{"formula": "cesium lithium titanium fluoride CsLiTiF₆", "sg": "Pbcm, #57", "xc": "ML-r²SCAN", "summed IR intensity ΣI_IR [km/mol]": 3328}
{"formula": "zinc vanadium oxide Zn₂V₂O₇", "sg": "P1̄, #2", "case": "(001) facet, from the bulk band edges", "xc": "ML-r²SCAN", "E_vac − E_CBM [eV]": 4.9}